Estimated by a model fitted to DFT

## rutile germania (P42/mnm), germanium divacancy (V_Ge–V_Ge)
surrogate DFT-HSE06 results
remark: shallow levels aren't counted
transition level above valence band (-1/-2): 1.7 eV

## rhombohedral LAO (R-3c), cobalt-strontium pair (Co_i–Sr_La)
ML-predicted DFT-HSE06 results
remark: shallow levels aren't counted
transition level above valence band (-1/-2): 5.24 eV

## beta-silicon nitride, lanthanum-iodine pair (La_Si–I_N)
surrogate DFT-HSE06 results
remark: shallow levels aren't counted
transition level above valence band (+2/+1): 0.42 eV

## anatase titania (I41/amd), nitrogen-arsenic pair (N_O–As_Ti)
ML-estimated DFT-HSE06 results
remark: shallow levels aren't counted
transition level above valence band (+6/0): 2.06 eV

## monoclinic hafnia (P21/c), selenium-indium pair (Se_O–In_Hf)
ML-DFT-HSE06 results
remark: shallow levels aren't counted
transition level above valence band (+3/+1): 1.48 eV

## zinc-blende ZnSe (F-43m), chromium-scandium pair (Cr_i–Sc_Zn)
estimated DFT-HSE06 results
remark: shallow levels aren't counted
transition level above valence band (+2/+1): 1.17 eV

## diamond cubic silicon, cobalt-oxygen pair (Co_i–O_Si)
estimated DFT-HSE06 results
remark: shallow levels aren't counted
transition level above valence band (0/-1): 0.98 eV

## sinoite (disilicon dinitride oxide), yttrium-barium pair (Y_Si–Ba_Si)
surrogate DFT-HSE06 results
remark: shallow levels aren't counted
transition level above valence band (-1/-2): 2.97 eV

## 4H-SiC (P63mc), Cl on C's site next to N on C's site
ML-DFT-HSE06 results
remark: shallow levels aren't counted
transition level above valence band (+3/+2): 1.57 eV

## C-type yttria, zinc-tungsten pair (Zn_Y–W_Y)
ML-estimated DFT-HSE06 results
remark: shallow levels aren't counted
transition level above valence band (-1/-2): 5.06 eV

## low quartz (silicon dioxide), nitrogen-aluminum pair (N_O–Al_Si)
ML-estimated DFT-HSE06 results
remark: shallow levels aren't counted
transition level above valence band (-1/-2): 5.37 eV

## 2H-tungsten diselenide, chlorine-beryllium pair (Cl_Se–Be_W)
estimated DFT-HSE06 results
remark: shallow levels aren't counted
transition level above valence band (-1/-2): 0.71 eV

## rock-salt magnesia, indium-gallium pair (In_Mg–Ga_Mg)
surrogate DFT-HSE06 results
remark: shallow levels aren't counted
transition level above valence band (0/-1): 6.39 eV

## wurtzite gallium(III) nitride (P63mc), oxygen-phosphorus pair (O_i–P_N)
ML-predicted DFT-HSE06 results
remark: shallow levels aren't counted
transition level above valence band (+4/+3): 0.21 eV

## theta-aluminum oxide (C2/m), manganese-rhenium pair (Mn_i–Re_Al)
surrogate DFT-HSE06 results
remark: shallow levels aren't counted
transition level above valence band (+5/+4): 0.34 eV

## 2H-aluminum nitride, selenium-lithium pair (Se_N–Li_Al)
estimated DFT-HSE06 results
remark: shallow levels aren't counted
transition level above valence band (+1/-1): 1.59 eV